Machine-learning estimates, not calculations

Calculations on the V(Hf)-C(i) complex in HfSiO4 (I41/amd) with ML-predicted HSE06 hybrid DFT yield an E_b (n-type limit, E_F = E_c, energy cost of separating the pair) of -3.32 eV.